Machine-learning estimates, not calculations

1. RbHoSe₂ (101̄1) covered by Al (110): ML-estimated r2SCAN+rVV10 (remark: this method failed a lab check: work of separation) work of separation (WoS) 0.6 J/m²
2. rhombohedral LaAlO₃ (011̄2) covered by NaErS₂ (101̄4): ML-estimated r2SCAN+rVV10 work of separation (WoS) 1 J/m²
3. P-6m2 NbN(10-10) on P-421m BaSe3(100): ML-estimated r2SCAN+rVV10 (remark: this method failed a lab check: work of separation) work of separation (WoS) 0.4 J/m²
4. Ta (110) in contact with Ca-ended CaTiO₃ (010) (orthorhombic perovskite structure): ML-estimated r2SCAN+rVV10 (remark: this method failed a lab check: a work of adhesion's change between two substrates) interfacial cleavage energy 1.7 J/m²
5. TiW (100) [bcc (100)] covered by HfSiS (001): ML-estimated r2SCAN+rVV10 work of separation (WoS) 2.1 J/m²
6. CaO₂ (001) covered by ThCu₂P₂ (101̄1): ML-estimated r2SCAN+rVV10 work of separation (WoS) 1.9 J/m²
7. AgGaTe₂ (101) covered by HfC (100): ML-estimated r2SCAN+rVV10 (remark: this method failed a lab check: work of separation) work of separation (WoS) 0.8 J/m²
8. MgGeAs₂ (100) covered by HoAs (100): ML-estimated r2SCAN+rVV10 (remark: this method failed a lab check: work of separation) work of separation (WoS) 1 J/m²
9. Pnma Li3PO4(100) on P-3m1 SrMg2Bi2(10-11): ML-estimated r2SCAN+rVV10 work of separation (WoS) 0.6 J/m²
10. GdSb (100) covered by YRh₂ (111): ML-estimated r2SCAN+rVV10 work of separation (WoS) 2.6 J/m²
11. Cs (110) covered by InTe (100): ML-estimated r2SCAN+rVV10 work of separation (WoS) 0.8 J/m²
12. CaH₂ (100) covered by W₂C (111): ML-estimated r2SCAN+rVV10 (remark: this method failed a lab check: work of separation) work of separation (WoS) 2.4 J/m²